ML estimates for materials that may not exist.

According to ML-r2SCAN+rVV10, a dilute Sn solute in Bi (R-3m) has a heat of solution from its element of 0.24 eV.
At the ML-r2SCAN+rVV10 level, a film of La(111) on Sc-terminated aluminium diboride-structured ScB2(11−21) (remark: this method failed a lab check) shows a work of separation of 1.99 J/m².
According to ML-r²SCAN, the (102) surface of AlCGaGeN4 (I-4) has a surface energy of 1.44 J/m2.
At the ML-r²SCAN level, ZrNiZn3 (P21/m) shows an energy of formation of -0.29 eV/atom.